Predictions of a model fitted to DFT (not first-principles results)

ML-DFT-r2SCAN run on SrCaMn2Co2Si4 (Cm, #8) finished: ħω_p (max) = 3.1 eV